Machine-learning estimates for known or invented materials.

monoclinic PdCo₂Se₆ (C2/m, monoclinic) by ML-r²SCAN+rVV10 -> square root of the mean-square Fermi velocity 4.00 ×10⁵ m/s
SrMgAgGa (F-43m) by ML-r²SCAN -> square root of the mean-square Fermi velocity 6.68 ×10⁵ m/s